Values estimated by a neural network for known or invented materials:

ML-HSE run on neodymium magnesium hafnium oxide (Nd₂MgHfO₆) in P2₁/c finished: ion-clamped dielectric constant = 4.00
ML-HSE run on Dy₂STe₂ in Imm2 finished: ion-clamped dielectric constant = 7.65
ML-HSE run on barium lutetium indium selenide (Ba₂LuInSe₅) in Cmc2₁ finished: ion-clamped dielectric constant = 5.94
ML-r²SCAN run on Sr₂V₂O₇ (strontium pyrovanadate) in Ima2 finished: r2SCAN electronic dielectric constant = 5.09
ML-r²SCAN run on rubidium vanadium oxide (RbVO₂) in R3̄m finished: r2SCAN electronic dielectric constant = 5.40
ML-HSE06, on the structure from r2SCAN+U run on copper cobalt oxide (CuCoO₂) in C2/m finished: ion-clamped dielectric constant = 6.55
ML-HSE run on AsBaCaMgP in Cmc2₁ finished: ion-clamped dielectric constant = 7.51
ML-r²SCAN run on GaS (gallium(II) sulfide) in P6₃mc finished: ion-clamped dielectric constant = 5.84
ML-r²SCAN run on K6Na4LiNiAs2P34 in Cm finished: r2SCAN electronic dielectric constant = 5.88
ML-r2SCAN and r2SCAN+rVV10 run on KYS2 in R-3m finished: ion-clamped dielectric constant = 4.47
ML-r2SCAN and r2SCAN+rVV10 run on AsMgSi in C2 finished: ion-clamped dielectric constant = 9.9
ML-r²SCAN run on cobalt gallium oxide (CoGaO₃) in Pna2₁ finished: r2SCAN electronic dielectric constant = 6.41
ML-r²SCAN run on potassium erbium fluoride (K₃ErF₆) in P3m1 finished: ion-clamped dielectric constant = 1.91
ML-HSE run on potassium thallium technetium bromide (KTl₂TcBr₆) in Fm3̄m finished: ion-clamped dielectric constant = 4.08
ML-r²SCAN run on LaWN₃ (lanthanum tungsten nitride) in C2/c finished: r2SCAN electronic dielectric constant = 6.41
ML-HSE run on LiAg2AsO4 in I-4 finished: ion-clamped dielectric constant = 3.47
ML-r²SCAN run on Ag₂In₂S₃Te in C2 finished: ion-clamped dielectric constant = 7.47
ML-r²SCAN run on barium hafnium titanium oxide (Ba₁₆Hf₉Ti₃O₄₀) in Fmm2 finished: ion-clamped dielectric constant = 4.36
ML-r²SCAN run on Mg2Ge2As3P in C2 finished: r2SCAN electronic dielectric constant = 9.5
ML-r²SCAN run on HgNa₂S₂Se₂Si in C2 finished: ion-clamped dielectric constant = 5.09
ML-HSE run on CaCdO₁₄Si₂Sn₂V₂ in P4mm finished: ion-clamped dielectric constant = 4.02
ML-HSE run on As₄BaO₁₄Sc₂ in P1̄ finished: ion-clamped dielectric constant = 2.94
ML-r2SCAN+U+rVV10 and HSE06 run on potassium lithium vanadium chloride (KLi₂VCl₆) in R3̄ finished: ion-clamped dielectric constant = 2.78
ML-HSE run on Y2Zn2Se5 in C2/m finished: ion-clamped dielectric constant = 6.27
ML-r2SCAN and r2SCAN+rVV10 run on barium magnesium arsenide (Ba₂Mg₂As₃) in C2/m finished: ion-clamped dielectric constant = 8.8
ML-r²SCAN run on K3GaB4O9 in P21/m finished: ion-clamped dielectric constant = 2.49
ML-r²SCAN run on Mg₅SSe₃Te in P1 finished: r2SCAN electronic dielectric constant = 4.35
ML-HSE run on calcium cobalt fluoride (Ca₂CoF₇) in Pnma finished: ion-clamped dielectric constant = 2.24
ML-HSE run on Br₂F₈Sr in I4̄ finished: ion-clamped dielectric constant = 2.40
ML-r2SCAN+U and HSE06 run on cobalt manganese scandium oxide (CoMnSc₂O₆) in P2₁/c finished: ion-clamped dielectric constant = 5.63
ML-r2SCAN+U and HSE06 run on K2Cr3Cl2F6 in P21/c finished: ion-clamped dielectric constant = 2.47
ML-r2SCANh run on BaMo₃O₁₀ (barium trimolybdate) in P2₁/c finished: ion-clamped dielectric constant = 4.19